Learned estimates of DFT results for known or invented materials (not simulated directly)

Formula & Space group & Method & ω$_p$ [eV] \\
\hline
cubic Pb$_4$Pt$_4$Sr$_3$ & I$\bar{4}$3m & ML-r²SCAN & 2.47 \\
cubic Ba$_{28}$Te$_2$P$_{12}$Pd$_2$N & F$\bar{4}$3m & ML-r²SCAN+rVV10 & 0.72 \\
LuMg3 & Cmcm & ML-r²SCAN & 4.44 \\
trigonal IrCrCuO$_6$ & P$\bar{3}$1c & ML-r²SCAN & 1.32 \\
V2Cd28Si7Ru & C2221 & ML-r²SCAN & 2.68 \\
monoclinic Mo$_5$V$_4$ & C2/m & ML-r²SCAN & 6.11 \\
monoclinic GaY$_6$Se$_3$Te$_2$ & C2/m & ML-r²SCAN & 3.53 \\
hexagonal Co$_{19}$Ho$_2$Si$_6$ & P$\bar{6}$m2 & ML-r²SCAN & 2.43 \\
monoclinic SnPdMg$_2$ & P2$_1$/m & ML-r²SCAN & 5.01 \\
Ti4Mn2Cu9Se15 & Pmmm & ML-r²SCAN+rVV10 & 1.07 \\
monoclinic Nb$_2$Se$_3$ & C2/m & ML-r²SCAN & 1.63 \\
monoclinic ZnSr$_3$Si$_3$ & C2/m & ML-r²SCAN & 1.38 \\